# Predictions of a model fitted to DFT for real and hypothetical materials (not calculations)

Formula  Space group  Method  Predicted band gap [eV]
BaF6HgNi  P-1, triclinic  ML-HSE06  4.00
K3Np2O7  P-1, triclinic  ML-HSE06  2.98
Nb2NiSi4  C2/m, monoclinic  ML-HSE06  0.00
Al2Cs3S6U  C2/m, monoclinic  ML-HSE06  1.67
PSbSr3  C2/m, monoclinic  ML-HSE06  1.24
Ba2Nb2O5  P4/mmm, tetragonal  ML-HSE06  0.00
KMoCl6  Pcca  ML-HSE06  1.29
HfSbTc  F-43m, cubic  ML-HSE06  0.00